Estimates, from a fitted model

Columns: ML-estimated thermal conductivity [W/(m K)]; ML-estimated Debye temperature [K]; ML-estimated highest phonon frequency [cm^-1]; ML-estimated formation enthalpy [eV/atom]; ML-estimated average atomic volume [Å³]
LiY0.94Er0.06F4, 5.00 423 470 -4.06 11.9
Sr0.1La0.9Zn0.6Sb2, 5.1 241 190 -0.89 28
KNdTi2O6 [Pm-3m, cubic], 3.40 561 770 -3.34 12.0
Sr5Sb6B2, 1.44 201 630 -0.71 31
Fe0.4Co0.6N, 25.2 472 670 -0.09 9.9
Cd0.2Zn0.8NiSb, 53 282 210 -0.25 17.6
LiSmF4, 4.11 370 450 -4.05 12.4
AgFeSeO, 2.60 208 530 -0.68 18.4
SCl4, 1.33 151 530 -0.30 28
K2Hf5FeH2N6O2 [C2/c, monoclinic], 3.32 337 1300 -1.66 13.9
BaHfSe3, 0.87 213 250 -1.88 28
BaMg(SiSe3)2, 0.72 210 500 -1.17 26
CuHg2, 55 144 160 -0.01 18.9
MgIn4Ga2FeSe11, 1.23 204 300 -0.73 26
Y0.1Sc0.9O3N [R-3c, rhombohedral], 3.14 410 1300 -1.92 12.5
KBi0.04As0.96S2, 1.06 192 400 -0.73 27
Li1.96Cu0.04In2SiS6, 2.15 284 550 -1.03 22
InNi2Se5, 2.15 223 260 -0.39 20
In0.2Ga0.8Sb, 8.3 251 220 -0.19 30
CaKF3, 4.44 419 380 -3.74 16.8
ErBiS2O9 [Pnma, orthorhombic], 1.52 345 1200 -2.03 13.1
Al2ZnF8, 5.1 515 700 -3.53 11.6
Cd0.6Sr0.4F2, 1.95 319 360 -3.12 14.4
AgBiO2, 1.75 192 580 -0.85 17.5
CsPrSe2, 1.55 196 170 -1.99 35
ZnGa4O7, 8.3 482 770 -2.20 11.4
Y2Se3, 2.59 246 220 -2.14 28
AgBiTeO, 0.61 176 370 -0.60 21
Al0.1In0.9As, 7.8 250 320 -0.32 27
Cs2La0.15O0.85, 0.70 90.5 250 -1.15 44
Al3ZnGeAs3P2, 10.7 390 430 -0.48 22
As0.4La1.6CdO4.13, 1.68 351 720 -2.78 15.3